Approximate values: calculated results with some random noise added.

Using approximate r2SCAN+rVV10 with HSE06 band edges, we find that the Schottky barrier height for holes for a P6/mmm TiB2(10-11) contact on F-43m CdSe(110) (remark: this method failed a lab check: a barrier's change between two metals on one substrate) is 1.2 eV.
The entry for amorphous Al2O3 covered by crystalline Cu, with 4.5 O/nm² at the interface (remark: a learned potential made the glass; doubtful) records the approximate r2SCAN with HSE06 band edges Schottky barrier height for holes as about 2.71 eV.
Within the approximate r2SCAN with HSE06 band edges approximation, the Schottky barrier height for holes for an Y5Si3/Si(111) stack, with segregated S (remark: this method failed its lab check) takes the value about 1.0 eV.
The approximate r2SCAN with HSE06 band edges result for the Schottky barrier height for holes of amorphous ZrO2 covered by crystalline Hf3AlC4, with 4.5 O/nm² at the interface (remark: a learned potential made the glass; doubtful) is about 4.0 eV.
The table lists the approximate r2SCAN+rVV10 with HSE06 band edges Schottky barrier height for holes for an Imm2 Cu2SnTe3(121) contact on C2/c SrGa4O7(100) (remark: this method failed a lab check: a barrier's change between two metals on one substrate) as 2.65 eV.
We report the approximate r2SCAN+rVV10 with HSE06 band edges Schottky barrier height for holes for an I4/mcm Co2B(211) contact on P63/mmc WS2(0001) (remark: this method failed a lab check: a barrier's change between two metals on one substrate) as about 0.7 eV.
Here the Schottky barrier height for holes for a TaV2/CdS(000-1) stack (remark: this method failed its lab check) is given by approximate r2SCAN with HSE06 band edges as 1.9 eV.
The approximate r2SCAN with HSE06 band edges Schottky barrier height for holes for a Ba/4H-SiC(0001) stack (remark: this method failed its lab check) is about 2.48 eV.
Result for amorphous AlNbO4 on monolayer WS2 (remark: a learned potential made the glass; this method failed its lab check), approximate r2SCAN with hybrid band edges level, ΔEv (barrier for holes): about 3.33 eV.
Density functional theory with approximate r2SCAN+rVV10 with HSE06 band edges puts the Schottky barrier height for holes for a Cmcm ZrGe2(001) contact on I-42d AgGaTe2(101) (remark: this method failed a lab check: a barrier's change between two metals on one substrate) at about 0.6 eV.
